Machine-learning estimates (not first-principles results)

We ran ML-r²SCAN+rVV10 with HSE06 band edges on trigonal GaPO₄(0001) contacted by cubic HfN(100) (remark: this method failed a lab check) and found that its n-type Schottky barrier height is 1.54 eV. When hexagonal MoS₂(0001) contacted by cubic Cu(100) is calculated with ML-r²SCAN+rVV10 with HSE06 band edges (remark: this method failed a lab check), the n-type Schottky barrier height is 0.52 eV. We ran ML-r²SCAN+rVV10 with HSE06 band edges on tetragonal CdZnTe₂(112) [zincblende (110)] contacted by W(110) (Pm3̄n) (remark: this method failed a lab check) and found that its n-type Schottky barrier height is 0.53 eV. When rhombohedral RbLaO₂(0001) contacted by hexagonal Ti(0001) is calculated with ML-r²SCAN+rVV10 with HSE06 band edges (remark: this method failed a lab check), the n-type Schottky barrier height is 4.14 eV. We ran ML-r²SCAN+rVV10 with HSE06 band edges on cubic ScPtSb(110) contacted by hexagonal VB₂(101̄1) (remark: this method failed a lab check) and found that its n-type Schottky barrier height is 0.75 eV. We ran ML-r²SCAN+rVV10 with HSE06 band edges on monoclinic Cu₂GeS₃(010) contacted by hexagonal Ti(0001), fit 2 (remark: this method failed a lab check) and found that its n-type Schottky barrier height is 0.27 eV. When cubic GaP(100) contacted by cubic TiRu(100) is calculated with ML-r²SCAN+rVV10 with HSE06 band edges (remark: this method failed a lab check), the n-type Schottky barrier height is 1.41 eV. When Cmcm SrSn(111) on Pnma GdScO3(001) is calculated with ML-r²SCAN+rVV10 with HSE06 band edges (remark: this method failed a lab check; 4f levels left out), the n-type Schottky barrier height is 2.66 eV. We ran ML-r²SCAN+rVV10 with HSE06 band edges on cubic CoCr₂O₄(111) contacted by hexagonal Cr₂AlC(0001) (remark: this method failed a lab check) and found that its n-type Schottky barrier height is 1.75 eV. When hexagonal LiNbO₂(0001) contacted by tetragonal MoSi₂(110) is calculated with ML-r²SCAN+rVV10 with HSE06 band edges (remark: this method failed a lab check), the n-type Schottky barrier height is 2.24 eV. We ran ML-r²SCAN+rVV10 with HSE06 band edges on Pm-3m ScAl3(110) on P42/mnm ZnSb2O6(101) (remark: this method failed a lab check) and found that its n-type Schottky barrier height is -0.49 eV. When F-43m NiMnSb(100) on I-42m NiSi3P4(100) is calculated with ML-r²SCAN+rVV10 with HSE06 band edges (remark: this method failed a lab check), the n-type Schottky barrier height is 0.56 eV. We ran ML-r²SCAN+rVV10 with HSE06 band edges on Fm-3m LuS(100) on P-3m1 CaZn2P2(0001) (remark: this method failed a lab check) and found that its n-type Schottky barrier height is 0.45 eV. When HfO₂(100) (P4₂/mnm) contacted by cubic Cu₃Au(100) is calculated with ML-r²SCAN+rVV10 with HSE06 band edges (remark: this method failed a lab check), the n-type Schottky barrier height is 1.60 eV. When cubic Sr₃BiN(100) contacted by cubic Rh(110), fit 2 is calculated with ML-r²SCAN+rVV10 with HSE06 band edges (remark: this method failed a lab check), the n-type Schottky barrier height is 0.65 eV. When Pm-3m Ba3SnO(110) on Pnnm FeP2(010) is calculated with ML-r²SCAN+rVV10 with HSE06 band edges (remark: this method failed a lab check), the n-type Schottky barrier height is 0.39 eV. When orthorhombic CaZrO₃(001) contacted by cubic Cu(111) is calculated with ML-r²SCAN+rVV10 with HSE06 band edges (remark: this method failed a lab check), the n-type Schottky barrier height is 1.77 eV. When cubic Gd₂O₃(110) contacted by hexagonal RhTe(101̄0) is calculated with ML-r²SCAN+rVV10 with HSE06 band edges (remark: this method failed a lab check; 4f levels left out), the n-type Schottky barrier height is 2.86 eV. When trigonal SnS₂(0001) contacted by orthorhombic ZrSi(010) is calculated with ML-r²SCAN+rVV10 with HSE06 band edges (remark: this method failed a lab check), the n-type Schottky barrier height is 0.51 eV. We ran ML-r²SCAN+rVV10 with HSE06 band edges on Fm-3m YH2(111) on R3m GeTe(11-20) (remark: this method failed a lab check) and found that its n-type Schottky barrier height is 0.36 eV. We ran ML-r²SCAN+rVV10 with HSE06 band edges on Cmcm CrB(010) on Amm2 BaTiO3(100) (remark: this method failed a lab check) and found that its n-type Schottky barrier height is 0.58 eV. We ran ML-r²SCAN+rVV10 with HSE06 band edges on I4/mmm SrGa4(112) on P4mm BaTiO3(110) (remark: this method failed a lab check) and found that its n-type Schottky barrier height is -0.01 eV. We ran ML-r²SCAN+rVV10 with HSE06 band edges on orthorhombic PrScO₃(101) contacted by tetragonal TaRu(101), fit 3 (remark: this method failed a lab check; 4f levels left out) and found that its n-type Schottky barrier height is 1.96 eV. When P21/c MoO2(010) on I41/a CaWO4(101) is calculated with ML-r²SCAN+rVV10 with HSE06 band edges (remark: this method failed a lab check), the n-type Schottky barrier height is 3.33 eV. When I41/amd Sn(100) on P-421m BaSe3(100) is calculated with ML-r²SCAN+rVV10 with HSE06 band edges (remark: this method failed a lab check), the n-type Schottky barrier height is 0.67 eV. We ran ML-r²SCAN+rVV10 with HSE06 band edges on monoclinic AlNbO₄(001) contacted by orthorhombic AuSn₄(010) (remark: this method failed a lab check) and found that its n-type Schottky barrier height is 0.65 eV. We ran ML-r²SCAN+rVV10 with HSE06 band edges on Pm-3m HfRu(100) on F-43m BSb(110) (remark: this method failed a lab check) and found that its n-type Schottky barrier height is 1.11 eV. We ran ML-r²SCAN+rVV10 with HSE06 band edges on Fm-3m LaSe(100) on Fm-3m KBr(100) (remark: this method failed a lab check) and found that its n-type Schottky barrier height is 0.47 eV. We ran ML-r²SCAN+rVV10 with HSE06 band edges on tetragonal BaTiO₃(100) contacted by tetragonal ZrH₂(101) (remark: this method failed a lab check) and found that its n-type Schottky barrier height is 0.10 eV. We ran ML-r²SCAN+rVV10 with HSE06 band edges on tetragonal ZnF₂(110) contacted by cubic ZrN(100), fit 3 (remark: this method failed a lab check) and found that its n-type Schottky barrier height is 0.54 eV. When rhombohedral B₆As(011̄2) contacted by cubic NbN(100) is calculated with ML-r²SCAN+rVV10 with HSE06 band edges (remark: this method failed a lab check), the n-type Schottky barrier height is 1.62 eV. When Immm V3B4(001) on R-3m SrCN2(11-20) is calculated with ML-r²SCAN+rVV10 with HSE06 band edges (remark: this method failed a lab check), the n-type Schottky barrier height is 1.03 eV.